# Approximate values from a learned model for materials that may not exist

When the amorphous HfSiO4/largely disordered Mo3Pt interface is calculated with ML-r2SCAN (remark: a learned potential made the glass), the unrelaxed W_sep is 1.89 J m-2.

We ran ML-r2SCAN on the amorphous Al2O3/TcSi interface, with 4.5 interfacial O atoms per nm² (remark: a learned potential made the glass) and found that its unrelaxed W_sep is 2.24 J m-2.

When La3Mo on amorphous Al2O3 is calculated with ML-r2SCAN (remark: a learned potential made the glass), the unrelaxed W_sep is 2.89 J m-2.

When the amorphous Al2O3/crystalline Pt3Y interface, with 2 interfacial O atoms per nm² is calculated with ML-r2SCAN (remark: a learned potential made the glass), the unrelaxed W_sep is 2.74 J m-2.